The ML-estimated melting temperature T_m characteristic of iridium fluoride (IrF2) is 1300 K.
The ML-estimated melting temperature T_m of intermetallic Cd2Au is close to 800 K.